Estimated by a model fitted to DFT

Calculations on a nearest-neighbor F_i–As_C pair in 4H-SiC with ML-HSE06 (remark: shallow levels aren't counted) yield an ε(2+/0) − E_v of 0.44 eV.
With estimated HSE06, we obtain for a nearest-neighbor Ta_Hf–K_Hf pair in o-HfO2 (Pca21) a pairing energy for K_Hf[-] + Ta_Hf[+] ⇌ (K_Hf-Ta_Hf)[0] (> 0 is attractive) of 0.55 eV.
With surrogate HSE06, we obtain for a nearest-neighbor P_Zn–N_Se pair in zinc-blende ZnSe (F-43m) (remark: shallow levels aren't counted) an ε(0/2-) − E_v of 2.3 eV.
Calculations on a nearest-neighbor Y_Si–Li_Si pair in α-quartz SiO2 (P3221) with surrogate HSE06 yield a pairing energy for Li_Si[0] + Y_Si[-] ⇌ (Li_Si-Y_Si)[-] (> 0 is attractive) of 2.75 eV.
With ML-HSE06, we obtain for a nearest-neighbor Sc_Ga–Hf_Ga pair in monoclinic Ga2O3 a pairing energy for neutral pair from neutral constituents (> 0 is attractive) of 0.09 eV.
With ML-estimated HSE06, we obtain for a nearest-neighbor Ga_B–Ca_B pair in h-BN a pairing energy for Ca_B[0] + Ga_B[0] ⇌ (Ca_B-Ga_B)[0] (> 0 is attractive) of 0.57 eV.
With surrogate HSE06, we obtain for a nearest-neighbor Fe_i–Si_C pair in diamond (C) (remark: shallow levels aren't counted) an ε(0/-) − E_v of 4.51 eV.
With ML-predicted HSE06, we obtain for a nearest-neighbor F_i–Li_Be pair in alpha-BeO a pairing energy for Li_Be[-] + F_i[+] ⇌ (Li_Be-F_i)[0] (> 0 is attractive) of 1.62 eV.
Calculations on Pd_i diffusion in wurtzite AlN (q = +2) with estimated HSE06 yield a migration barrier of 1.5 eV.
Calculations on a nearest-neighbor V_Si–Ag_Si pair in diamond cubic Si with ML-predicted HSE06 (remark: shallow levels aren't counted) yield an ε(-/2-) − E_v of 1.1 eV.
Calculations on Zr_i diffusion in hexagonal La2O3 (q = +2) with ML-r²SCAN yield a migration barrier of 1.73 eV.
Calculations on a nearest-neighbor Mn_i–Mo_W pair in 2H-WSe2 with ML-predicted HSE06 yield a pairing energy for Mo_W[0] + Mn_i[+] ⇌ (Mo_W-Mn_i)[+] (> 0 is attractive) of 0.08 eV.
Calculations on Co_i diffusion in zinc-blende CdTe (q = 0) with ML-estimated r²SCAN yield a migration barrier of 0.34 eV.
Calculations on a nearest-neighbor V_Zn–P_O pair in InGaZnO4 (P2/m) (alloy in an ordered configuration) with estimated HSE06 yield a pairing energy for neutral pair from neutral constituents (> 0 is attractive) of 4 eV.
Calculations on Sb_i diffusion in diamond-cubic Ge (q = -1) with ML-estimated HSE06 yield a migration barrier of 0.84 eV.
Calculations on Ca on La's site next to Mn on La's site in rhombohedral LaAlO3 (R-3c) with ML-HSE06 yield a pairing energy for Ca_La[-] + Mn_La[2-] ⇌ (Ca_La-Mn_La)[3-] (> 0 is attractive) of -0.15 eV.